Properties predicted by machine learning for materials that may not exist

TlHfV₂O₈ (#12) was studied in ML-r2SCAN, where its net magnetic moment equals 0.00 μB/atom.